These notes report only estimates from a machine-learned model of what the named methods would give, not calculations or measurements. Some random noise has been added.

According to estimated hybrid DFT (HSE06), the binding energy for neutral defects (positive = bound) for the Se_O-C_i complex in bixbyite indium sesquioxide (Ia-3, No. 206) equals 0.0 eV.
The segregation energy (energy change on moving the dopant from inside the semiconductor to its most stable interface site) obtained with estimated DFT (r2SCAN) for interstitial C at an interface site in the Hf$_{2}$Cu/SiGe(110) stack (remark: an idealized interface) is about -3.5 eV.
As for Ga on a host lattice site at the interface between Pt$_{2}$Ge and Si(001) (remark: an idealized interface), the segregation energy (negative when the best interface site is more stable than a site inside the semiconductor) with estimated DFT (r2SCAN) comes out at -0.9 eV.
In the estimated DFT (r2SCAN) description of the Se-on-Si substitution at the boundary between SiGe(110) and a film of Co (remark: an idealized interface), the segregation energy (negative when the best interface site is more stable than a site inside the semiconductor) is -2.5 eV.
The estimated hybrid DFT (HSE06) functional places the E<sub>b</sub> (isolated defects minus complex) for neutral pair from neutral constituents for a defect pair of Li at the Ge position and S at the Si position in zinc-blende SiGe (an ordered alloy) at 3.4 eV.
For Be on the Ge sublattice at the interface between TiZrO$_{4}$ and Ge(001) (remark: an idealized interface; a learned potential made the glass), the interfacial segregation energy at the estimated DFT (r2SCAN) level of theory is -2.1 eV.
The estimated r2SCAN+rVV10 result for the relaxed film-substrate work of separation of Sn(100) deposited over Cl at a coverage of 0.92 ML on YF$_{3}$(010) (β-YF3 type) (remark: this method failed a lab check: a work of adhesion's change between two substrates) is 0.2 J m⁻².
The segregation energy (energy change on moving the dopant from inside the semiconductor to its most stable interface site) for one Ag atom in an interstitial position at the boundary between Ge(001) and a film of Hf$_{3}$Rh$_{5}$ (remark: an idealized interface), according to estimated DFT (r2SCAN), is about -2.5 eV.
Here the work of separation for TaN(10$\bar{1}$1) (ε-TaN structure) coated with Sn(100), with an amount of Cl equivalent to 0.50 ML at the boundary (remark: this method has passed no lab check, and failed one on pairs that react) is given by estimated r2SCAN+rVV10 as 0.44 J m⁻².
In this work, the segregation energy for an interstitial H atom at the interface of Ge(001) with an overlayer of ScCu$_{2}$Ga (relaxed from COD 1524876) (remark: an idealized interface) at the estimated DFT (r2SCAN) level is about -1.2 eV.
For Mo(110) bonded to Ti-ended PbTiO$_{3}$(100) (tetragonal perovskite type) with H at 10.7 atoms per nm² in between (remark: not checked against measurements), the work of separation (relaxed separated slabs minus the joined interface, per unit area, with the impurity on its preferred side) at the estimated DFT (r2SCAN) level of theory is 0.56 J m⁻².
The short answer is that the estimated hybrid DFT (HSE06) total binding energy for the InAs3V complex in diamond cubic Si (remark: all defects neutral) is 6.91 eV.
Estimated binding energy (positive if they attract) (between neutral defects) for Pd on Ga's site next to interstitial H in zinc-blende GaSb (F-43m) (estimated hybrid DFT (HSE06)): about 1.3 eV.
Evaluating the work of separation for the Al$_{3}$Sc(111)/VSi-ended V$_{3}$Si(001) (A15 type) boundary decorated with 0.15 ML of Cl (remark: not checked against measurements) with estimated DFT (r2SCAN) gives about 1.1 J m⁻².
